Properties predicted by machine learning for materials that may not exist (not simulated directly):

Formula	Method	Remark	Electron barrier [eV]
amorphous Ti0.7B0.3O1.59N0.18 on Si	ML-r²SCAN with hybrid band edges	a learned potential made the glass; this method failed a lab check	0.3
a-Ti₀.₈Sr₀.₂O₁.₈/GaN gate stack	ML-r²SCAN with hybrid band edges	a learned potential made the glass; this method failed a lab check	1.0
a-Ba₀.₉Lu₀.₁O₁.₀₅/GaN gate stack	ML-r²SCAN with hybrid band edges	a learned potential made the glass; this method failed a lab check	0.8
a-Hf₀.₅Y₀.₅S₁.₀₇N₀.₄₆/4H-SiC gate stack	ML-r²SCAN with hybrid band edges	a learned potential made the glass; this method failed a lab check	-0.1
a-Sm₀.₉Mg₀.₁O₁.₄₅/Si gate stack	ML-r²SCAN with hybrid band edges	a learned potential made the glass; this method failed a lab check; 4f levels left out	1.5
a-Al₀.₆Hf₀.₄O₁.₂₄N₀.₃₁/SiGe gate stack	ML-r²SCAN with hybrid band edges	a learned potential made the glass; this method failed a lab check	1.8
a-Ga₀.₆Y₀.₄O₁.₂₉N₀.₁₄/Si gate stack	ML-r²SCAN with hybrid band edges	a learned potential made the glass; this method failed a lab check	0.5
a-Pr₀.₆Ho₀.₄O₁.₅/Si gate stack	ML-r²SCAN with hybrid band edges	a learned potential made the glass; this method failed a lab check; 4f levels left out	1.6
a-La₀.₈Al₀.₂O₁.₅/single-layer WS₂ gate stack	ML-r²SCAN with hybrid band edges	a learned potential made the glass; this method failed a lab check	3.4
a-Si₀.₆Bi₀.₄O₁.₈/single-layer MoSe₂ gate stack	ML-r²SCAN with hybrid band edges	a learned potential made the glass; this method failed a lab check	1.1
a-Si₀.₉Er₀.₁O₁.₉₅/4H-SiC gate stack	ML-r²SCAN with hybrid band edges	a learned potential made the glass; this method failed a lab check; 4f levels left out	2.7
a-Hf₀.₆Ta₀.₄O₁.₆N₀.₄/InAs gate stack	ML-r²SCAN with hybrid band edges	a learned potential made the glass; this method failed a lab check	2.5
a-Ga₀.₇Er₀.₃O₁.₀₉N₀.₂₇/GaN gate stack	ML-r²SCAN with hybrid band edges	a learned potential made the glass; this method failed a lab check; 4f levels left out	0.5
amorphous Zn0.7Zr0.3O0.79N0.34 on GaN	ML-r²SCAN with hybrid band edges	a learned potential made the glass; this method failed a lab check	0.1
a-Hf₂Sc₂O₇/Si gate stack	ML-r²SCAN with hybrid band edges	a learned potential made the glass; this method failed a lab check	1.5
a-Lu₂Ti₂O₇/4H-SiC gate stack	ML-r²SCAN with hybrid band edges	a learned potential made the glass; this method failed a lab check	-0.2
amorphous BaO on InP	ML-r²SCAN with hybrid band edges	a learned potential made the glass; this method failed a lab check	1.5
a-Y₀.₈Si₀.₂O₁.₃₇N₀.₁₅/GaN gate stack	ML-r²SCAN with hybrid band edges	a learned potential made the glass; this method failed a lab check	1.8
a-Hf₂Lu₂O₇/Ge gate stack	ML-r²SCAN with hybrid band edges	a learned potential made the glass; this method failed a lab check	2.9
amorphous Zr0.7Ti0.3O1.71N0.19 on GaN	ML-r²SCAN with hybrid band edges	a learned potential made the glass; this method failed a lab check	0.8
amorphous La2O3 on In2AsP	ML-r²SCAN with hybrid band edges	a learned potential made the glass; this method failed a lab check	2.9
a-AlHoO₃/4H-SiC gate stack	ML-r²SCAN with hybrid band edges	a learned potential made the glass; this method failed a lab check; 4f levels left out	0.7
a-Be₀.₆Ta₀.₄O₁.₆/SiGe gate stack	ML-r²SCAN with hybrid band edges	a learned potential made the glass; this method failed a lab check	1.5
amorphous Be1O0.61N0.26 on 4H-SiC	ML-r²SCAN with hybrid band edges	a learned potential made the glass; this method failed a lab check	1.8
a-Ti₀.₈P₀.₂O₂.₁/AlGaAs₂ gate stack	ML-r²SCAN with hybrid band edges	a learned potential made the glass; this method failed a lab check	0.1
a-Ti₀.₆Tb₀.₄O₁.₈/GaN gate stack	ML-r²SCAN with hybrid band edges	a learned potential made the glass; this method failed a lab check; 4f levels left out	1.0
a-Dy₀.₈Lu₀.₂O₁.₀₉N₀.₂₇/InGaAs₂ gate stack	ML-r²SCAN with hybrid band edges	a learned potential made the glass; this method failed a lab check; 4f levels left out	2.2
a-Si₀.₇P₀.₃Se₂.₁₅/single-layer WSe₂ gate stack	ML-r²SCAN with hybrid band edges	a learned potential made the glass; this method failed a lab check	0.8
a-Zn₀.₇Sc₀.₃O₁.₁₅/GaN gate stack	ML-r²SCAN with hybrid band edges	a learned potential made the glass; this method failed a lab check	0.1
amorphous B1O0.91N0.39 on GaN	ML-r²SCAN with hybrid band edges	a learned potential made the glass; this method failed a lab check	4.3
a-Y₀.₉Ga₀.₁O₁.₅/InAlAs₂ gate stack	ML-r²SCAN with hybrid band edges	a learned potential made the glass; this method failed a lab check	1.5
a-B₀.₈Hf₀.₂O₁.₁₆N₀.₂₉/GaN gate stack	ML-r²SCAN with hybrid band edges	a learned potential made the glass; this method failed a lab check	3.5